Estimates, from a fitted model

compound | ML-estimated low-frequency dielectric constant
GdZn3Sb3 | 23.4
Sr2Mn2CdGe2O9 | 11.2
LiBiMoWO8 | 29.7
LiSClO3 [Pna21] | 4.56
Ba5Nb2Ta2S15 | 37.4
CsSbO3 | 9.3
La2Hg3S2O8 | 13.3
NaCdSb | 23.0